Output of a DFT surrogate for possibly hypothetical materials

crystal	theory	remark	result
NaSbO3/Sr0.5Pb0.5TiO3 on NaNbO3(001)	an ML model of a dielectric-dependent hybrid with spin–orbit coupling	this method failed a lab check	conduction band offset Ec(Sr0.5Pb0.5TiO3) − Ec(NaSbO3) 1.01 eV
β-AlIn0.5Ga0.5O3/β-Al1.5In0.25Ga0.25O3 heterojunction (substrate: β-Ga2O3(−201))	an ML model of a dielectric-dependent hybrid with spin–orbit coupling	this method failed a lab check	conduction band offset Ec(β-Al1.5In0.25Ga0.25O3) − Ec(β-AlIn0.5Ga0.5O3) 0.71 eV
β-Al0.25In0.25Ga1.5O3/β-In0.5Ga1.5O3 heterojunction (substrate: β-Ga2O3(001))	an ML model of a dielectric-dependent hybrid with spin–orbit coupling	this method failed a lab check	conduction band offset Ec(β-In0.5Ga1.5O3) − Ec(β-Al0.25In0.25Ga1.5O3) -0.35 eV
PbHf0.25Ti0.75O3/YLuO3 heterojunction (substrate: LaSc0.5In0.5O3(001))	an ML model of a dielectric-dependent hybrid with spin–orbit coupling	this method failed a lab check	conduction band offset Ec(YLuO3) − Ec(PbHf0.25Ti0.75O3) 3.40 eV
YGaO3/LaAl0.5Ga0.5O3 on KTaO3(001)	an ML model of a dielectric-dependent hybrid with spin–orbit coupling	this method failed a lab check	conduction band offset Ec(LaAl0.5Ga0.5O3) − Ec(YGaO3) 0.03 eV
SrZr0.25Ge0.75O3/Sr0.5Pb0.5TiO3 heterojunction (substrate: NaTa0.25Nb0.75O3(001))	an ML model of a dielectric-dependent hybrid with spin–orbit coupling	this method failed a lab check	conduction band offset Ec(Sr0.5Pb0.5TiO3) − Ec(SrZr0.25Ge0.75O3) -1.11 eV
β-Al1.5In0.5O3/β-Al0.75In0.25GaO3 heterojunction (substrate: β-Ga2O3(−201))	an ML model of a dielectric-dependent hybrid with spin–orbit coupling	this method failed a lab check	conduction band offset Ec(β-Al0.75In0.25GaO3) − Ec(β-Al1.5In0.5O3) -0.49 eV
PbTiO3/KTa0.25Nb0.75O3 heterojunction (substrate: KTaO3(001))	an ML model of a dielectric-dependent hybrid with spin–orbit coupling	this method failed a lab check	conduction band offset Ec(KTa0.25Nb0.75O3) − Ec(PbTiO3) -0.39 eV
β-Al0.75In0.25GaO3/β-Al1.25In0.25Ga0.5O3 on β-In0.5Ga1.5O3(001)	an ML model of a dielectric-dependent hybrid with spin–orbit coupling	this method failed a lab check	conduction band offset Ec(β-Al1.25In0.25Ga0.5O3) − Ec(β-Al0.75In0.25GaO3) 0.19 eV
KTa0.5Nb0.5O3/Sr0.5Pb0.5Zr0.75Sn0.25O3 heterojunction (substrate: SrTiO3(001))	an ML model of a dielectric-dependent hybrid with spin–orbit coupling	this method failed a lab check	conduction band offset Ec(Sr0.5Pb0.5Zr0.75Sn0.25O3) − Ec(KTa0.5Nb0.5O3) 1.84 eV
LaAl0.5In0.5O3/Ba0.5Sr0.5TiO3 heterojunction (substrate: LSAT(001))	an ML model of a dielectric-dependent hybrid with spin–orbit coupling	this method failed a lab check	conduction band offset Ec(Ba0.5Sr0.5TiO3) − Ec(LaAl0.5In0.5O3) -2.80 eV
LaAl0.25Y0.75O3/LaIn0.5Al0.5O3 on Sr0.5Pb0.5Zr0.5Hf0.5O3(001)	an ML model of a dielectric-dependent hybrid with spin–orbit coupling	this method failed a lab check	conduction band offset Ec(LaIn0.5Al0.5O3) − Ec(LaAl0.25Y0.75O3) -0.69 eV
SrZr0.5Ti0.5O3/K0.5Ag0.5Ta0.75Sb0.25O3 heterojunction (substrate: AgTaO3(001))	an ML model of a dielectric-dependent hybrid with spin–orbit coupling	this method failed a lab check	conduction band offset Ec(K0.5Ag0.5Ta0.75Sb0.25O3) − Ec(SrZr0.5Ti0.5O3) -0.64 eV
β-In0.25Ga1.75O3/β-AlIn0.25Ga0.75O3 heterojunction (substrate: β-Al0.75Ga1.25O3(010))	an ML model of a dielectric-dependent hybrid with spin–orbit coupling	this method failed a lab check	conduction band offset Ec(β-AlIn0.25Ga0.75O3) − Ec(β-In0.25Ga1.75O3) 0.90 eV
PbTiO3/BaTiO3 heterojunction (substrate: LaYO3(001))	an ML model of a dielectric-dependent hybrid with spin–orbit coupling	this method failed a lab check	conduction band offset Ec(BaTiO3) − Ec(PbTiO3) 0.01 eV
SrZr0.5Sn0.5O3/SrTiO3 heterojunction (substrate: AgNbO3(001))	an ML model of a dielectric-dependent hybrid with spin–orbit coupling	this method failed a lab check	conduction band offset Ec(SrTiO3) − Ec(SrZr0.5Sn0.5O3) -2.49 eV
β-Al0.75Ga1.25O3/β-In0.25Ga1.75O3 heterojunction (substrate: β-Al0.75Ga1.25O3(010))	an ML model of a dielectric-dependent hybrid with spin–orbit coupling	this method failed a lab check	conduction band offset Ec(β-In0.25Ga1.75O3) − Ec(β-Al0.75Ga1.25O3) -1.09 eV
Ba0.5Sr0.5Zr0.25Sn0.75O3/CaSnO3 heterojunction (substrate: AgTaO3(001))	an ML model of a dielectric-dependent hybrid with spin–orbit coupling	this method failed a lab check	conduction band offset Ec(CaSnO3) − Ec(Ba0.5Sr0.5Zr0.25Sn0.75O3) -0.50 eV
K0.5Na0.5Nb0.5Sb0.5O3/LaScO3 heterojunction (substrate: PbZr0.25Sn0.75O3(001))	an ML model of a dielectric-dependent hybrid with spin–orbit coupling	this method failed a lab check	conduction band offset Ec(LaScO3) − Ec(K0.5Na0.5Nb0.5Sb0.5O3) 2.11 eV
PbHfO3/NaTa0.25Nb0.75O3 heterojunction (substrate: BaTiO3(001))	an ML model of a dielectric-dependent hybrid with spin–orbit coupling	this method failed a lab check	conduction band offset Ec(NaTa0.25Nb0.75O3) − Ec(PbHfO3) -0.52 eV
CaZr0.5Hf0.5O3/SrSnO3 heterojunction (substrate: KTa0.5Sb0.5O3(001))	an ML model of a dielectric-dependent hybrid with spin–orbit coupling	this method failed a lab check	conduction band offset Ec(SrSnO3) − Ec(CaZr0.5Hf0.5O3) -2.20 eV
β-Al1.25In0.5Ga0.25O3/β-Al0.25In0.25Ga1.5O3 heterojunction (substrate: β-In0.25Ga1.75O3(010))	an ML model of a dielectric-dependent hybrid with spin–orbit coupling	this method failed a lab check	conduction band offset Ec(β-Al0.25In0.25Ga1.5O3) − Ec(β-Al1.25In0.5Ga0.25O3) -0.43 eV
β-Al0.25Ga1.75O3/β-Al1.25In0.25Ga0.5O3 heterojunction (substrate: β-In0.25Ga1.75O3(010))	an ML model of a dielectric-dependent hybrid with spin–orbit coupling	this method failed a lab check	conduction band offset Ec(β-Al1.25In0.25Ga0.5O3) − Ec(β-Al0.25Ga1.75O3) 0.52 eV
β-Al0.25In0.5Ga1.25O3/β-Al0.75In0.25GaO3 on β-Al0.25Ga1.75O3(−201)	an ML model of a dielectric-dependent hybrid with spin–orbit coupling	this method failed a lab check	conduction band offset Ec(β-Al0.75In0.25GaO3) − Ec(β-Al0.25In0.5Ga1.25O3) 0.59 eV